Estimates for ideal, clean interfaces

TbZn(111) deposited on Th(100)
functional: surrogate r2SCAN+rVV10
work of separation W_sep: 2.27 J m-2

SrTiO3(110) deposited on Ca2SnO4(101)
functional: surrogate r2SCAN+rVV10
work of separation W_sep: 1.3 J m-2

NdPt2(100) deposited on ZrRu(110)
functional: surrogate r2SCAN+rVV10
work of separation W_sep: 3.5 J m-2

ZrTe2(0001) deposited on YNi2(111)
functional: surrogate r2SCAN+rVV10
work of separation W_sep: 1.88 J m-2

HfW2(111) deposited on Pt3Ge(101)
functional: surrogate r2SCAN+rVV10
work of separation W_sep: 5.66 J m-2

MoC(10-11) deposited on BaSrTi2O6(100) [perovskite (110)]
functional: surrogate r2SCAN+rVV10
remark: this method failed a lab check: work of separation
work of separation W_sep: 2.17 J m-2

BaNbO3(110) deposited on Ag3PO4(110)
functional: surrogate r2SCAN+rVV10
remark: this method failed a lab check: work of separation
work of separation W_sep: 2.06 J m-2

V2C(110) deposited on K2S3(010)
functional: surrogate r2SCAN+rVV10
remark: this method failed a lab check: work of separation
work of separation W_sep: 3.54 J m-2

W2C(010) deposited on Ag3Sn(100)
functional: surrogate r2SCAN+rVV10
work of separation W_sep: 2.84 J m-2

MoP(10-11) deposited on HfS3(001)
functional: surrogate r2SCAN+rVV10
remark: this method failed a lab check: work of separation
work of separation W_sep: 1.24 J m-2

Ti3AlC(111) deposited on CaMg2As2(0001)
functional: surrogate r2SCAN+rVV10
remark: this method failed a lab check: work of separation
work of separation W_sep: 1.51 J m-2

LiYF4(112) (scheelite structure) covered by Al3Sc(111)
functional: surrogate r2SCAN+rVV10
remark: this method failed a lab check: a work of adhesion's change between two substrates
work of separation W_sep: 0.49 J m-2

AlSb(111)A deposited on wurtzite CuI(0001)B
functional: surrogate r2SCAN+rVV10
work of separation W_sep: 0.96 J m-2

CoPt(001) deposited on MnIr(101)
functional: surrogate r2SCAN+rVV10
work of separation W_sep: 4.62 J m-2

CoAl(110) deposited on Sr(10-10)
functional: surrogate r2SCAN+rVV10
work of separation W_sep: 2.04 J m-2

LaZn(110) deposited on PdCoO2(01-12)
functional: surrogate r2SCAN+rVV10
work of separation W_sep: 2.93 J m-2

Rh2P(110) deposited on YScO3(100)
functional: surrogate r2SCAN+rVV10
remark: this method failed a lab check: work of separation
work of separation W_sep: 1.37 J m-2

OsAl2(110) deposited on Ba2BiSbO6(01-12)
functional: surrogate r2SCAN+rVV10
work of separation W_sep: 1.12 J m-2

AuSn4(010) deposited on Hg3S2Cl2(100)
functional: surrogate r2SCAN+rVV10
remark: this method failed a lab check: work of separation
work of separation W_sep: 0.72 J m-2

Rh(100) deposited on SrMnO3(100)
functional: surrogate r2SCAN+rVV10
remark: this method failed a lab check: work of separation
work of separation W_sep: 3.04 J m-2

tetragonal YSi2(001) deposited on ZrIr3(100)
functional: surrogate r2SCAN+rVV10
work of separation W_sep: 6.81 J m-2

Im-3m Na(100) on P63/mmc BaAgP(10-12)
functional: surrogate r2SCAN+rVV10
remark: this method failed a lab check: work of separation
work of separation W_sep: 0.64 J m-2

R32 Ni3S2(10-11) on I4/mcm Mo2B(211)
functional: surrogate r2SCAN+rVV10
work of separation W_sep: 3.05 J m-2

RhSi(100) deposited on TaON(11-1)
functional: surrogate r2SCAN+rVV10
remark: this method failed a lab check: work of separation
work of separation W_sep: 1.59 J m-2

Ti3AlN(110) deposited on BAs(110)
functional: surrogate r2SCAN+rVV10
remark: this method failed a lab check: work of separation
work of separation W_sep: 3.35 J m-2

P4/mmm CoPt(001) on Fd-3m YIr2(111)
functional: surrogate r2SCAN+rVV10
work of separation W_sep: 3.86 J m-2

TaAs2(10-1) deposited on MgV2O6(10-1)
functional: surrogate r2SCAN+rVV10
remark: this method failed a lab check: work of separation
work of separation W_sep: 0.76 J m-2

HfGe2(010) deposited on La3TaO7(001)
functional: surrogate r2SCAN+rVV10
remark: this method failed a lab check: work of separation
work of separation W_sep: 2.06 J m-2

Pm-3n Nb3Pt(110) on Pnma BaI2(100)
functional: surrogate r2SCAN+rVV10
remark: this method failed a lab check: work of separation
work of separation W_sep: 0.94 J m-2

P63/mmc Mg(10-10) on P6/mmm LaZn5(11-21)
functional: surrogate r2SCAN+rVV10
work of separation W_sep: 1.83 J m-2

ThN(100) deposited on Ba2NF(10-14)
functional: surrogate r2SCAN+rVV10
remark: this method failed a lab check: work of separation
work of separation W_sep: 1.04 J m-2

P63/mmc Tc(0001) on P-421c Pd4S(110)
functional: surrogate r2SCAN+rVV10
work of separation W_sep: 4.35 J m-2